Estimates for ideal, clean interfaces

When TiO2(101) [I4_1/amd] covered by cubic VIr3(110) is calculated with ML-r2SCAN+rVV10 (remark: this method failed a lab check: work of separation), the work of separation W_sep is 2.15 J/m2. We ran ML-r2SCAN+rVV10 on P4/mmm TaRu(111) on P-31c Ti6O(0001) and found that its work of separation W_sep is 5.05 J/m2. We ran ML-r2SCAN+rVV10 on I4/mmm In(001) on Cmcm BaZnOS(110) (remark: this method failed a lab check: work of separation) and found that its work of separation W_sep is 0.98 J/m2. We ran ML-r2SCAN+rVV10 on Ti(0001) on rock salt-type VN(110) (remark: this method has passed no lab check, and failed one on pairs that react) and found that its work of separation W_sep is 5.15 J/m2. When orthorhombic LaGaO3(001) covered by cubic ScAl3(110) is calculated with ML-r2SCAN+rVV10 (remark: this method failed a lab check: work of separation), the work of separation W_sep is 2.08 J/m2. We ran ML-r2SCAN+rVV10 on trigonal MgBr2(0001) covered by rhombohedral Ni3C(11-23) (remark: this method failed a lab check: work of separation) and found that its work of separation W_sep is 0.37 J/m2. When I4/mcm Ir3Si(110) on P63/mmc Hf(0001) is calculated with ML-r2SCAN+rVV10, the work of separation W_sep is 6.62 J/m2. When cubic NbRh3(110) covered by cubic Ir(110) is calculated with ML-r2SCAN+rVV10, the work of separation W_sep is 7.12 J/m2. We ran ML-r2SCAN+rVV10 on Pnma LaFeO3(100) on R-3 CaSnO3(10-14) and found that its work of separation W_sep is 2.06 J/m2. When hexagonal LaZn5(11-21) covered by orthorhombic Ta5B6(010) is calculated with ML-r2SCAN+rVV10, the work of separation W_sep is 3.53 J/m2. We ran ML-r2SCAN+rVV10 on monoclinic Gd3BiO3(100) covered by rhombohedral Ba3Nb2O8(01-12) and found that its work of separation W_sep is 1.21 J/m2. When Al(111) on rock salt-type NbC(001) is calculated with ML-r2SCAN+rVV10 (remark: this method has passed no lab check, and failed one on pairs that react), the work of separation W_sep is 1.75 J/m2. We ran ML-r2SCAN+rVV10 on Pm-3m PrHg(111) on P-3m1 Rb2PtC2(11-20) (remark: this method failed a lab check: work of separation) and found that its work of separation W_sep is 1.12 J/m2. We ran ML-r2SCAN+rVV10 on P6/mmm NbB2(0001) on P-3m1 Ge2As2Te5(0001) (remark: this method failed a lab check: work of separation) and found that its work of separation W_sep is 2.14 J/m2. We ran ML-r2SCAN+rVV10 on cubic GaP(110) covered by cubic ScPd3(110) (remark: this method failed a lab check: work of separation) and found that its work of separation W_sep is 2.42 J/m2. When tetragonal Sn(100) covered by orthorhombic IrGe(101) is calculated with ML-r2SCAN+rVV10, the work of separation W_sep is 1.9 J/m2. When hexagonal GaN(0001)B covered by cubic DyH2(111) is calculated with ML-r2SCAN+rVV10 (remark: this method failed a lab check: work of separation), the work of separation W_sep is 2.47 J/m2. We ran ML-r2SCAN+rVV10 on Hf(0001) on Ta-terminated aluminium diboride-type TaB2(0001) (remark: this method has passed no lab check, and failed one on pairs that react) and found that its work of separation W_sep is 4.8 J/m2. When cubic Rh(111) covered by cubic LaPb3(110) is calculated with ML-r2SCAN+rVV10, the work of separation W_sep is 2.86 J/m2. We ran ML-r2SCAN+rVV10 on orthorhombic Pb2OClF(010) covered by cubic BaMoO3(100) (remark: this method failed a lab check: work of separation) and found that its work of separation W_sep is 0.67 J/m2. We ran ML-r2SCAN+rVV10 on rhombohedral CdCl2(0001) covered by cubic Fe4N(100) (remark: this method failed a lab check: work of separation) and found that its work of separation W_sep is 0.68 J/m2. We ran ML-r2SCAN+rVV10 on monoclinic Pd7Se2(100) covered by tetragonal CoSn2(100) and found that its work of separation W_sep is 2.66 J/m2. When hexagonal WS2(0001) covered by tetragonal W5Si3(101) is calculated with ML-r2SCAN+rVV10 (remark: this method failed a lab check: work of separation), the work of separation W_sep is 0.9 J/m2. We ran ML-r2SCAN+rVV10 on orthorhombic Ag2BaSnSe4(010) covered by orthorhombic PdSi(011) (remark: this method failed a lab check: work of separation) and found that its work of separation W_sep is 0.97 J/m2.